compound, symmetry, system, method, remark, result
a-Hf₈₂B₁₁Te₇, -, -, ML-DFT-r2SCAN, a learned potential made the glass, density ρ 13.0 g/cm^3
Sc₄Sb₈Te₁₅Se₃, "Pnnm, No. 58", "(101) slab, from the bulk band edges", ML-DFT-r2SCAN, -, ionization energy 5.0 eV
amorphous Y0.6Ti0.4O1.7 on GaAs, -, -, ML-r2SCAN with hybrid band edges, a learned potential made the glass; this method failed a lab check, CBO (insulator − the semiconductor) 1.4 eV
Cs₂SiBRhO₃F₇, "R3, No. 146", -, ML-DFT-r2SCAN, without LO-TO splitting, top zone-centre optical mode 1227 1/cm
Bi₄As₃PS₁₂, "Fd-3m, No. 227", "(100) slab, from the bulk band edges", ML-r2SCAN+rVV10, -, ionization energy 5.6 eV
inverse perovskite Ba₃SiO, -, "neutral barium vacancy (V_Ba), Ba-rich", ML-DFT-r2SCAN, -, E_f 1.7 eV
"junction between In₀.₆₈₇₅Ga₀.₃₁₂₅As and Zn₀.₁₂₅Mg₀.₈₇₅Se, strained to InP (001)", -, -, ML-HSE06 + SOC, this method failed a lab check, CBO (second layer − the first layer) 1.1 eV
a-Ge₃₄Si₂₅Se₄₁, -, -, ML-r2SCAN+rVV10, a learned potential made the glass, Young's modulus 41 GPa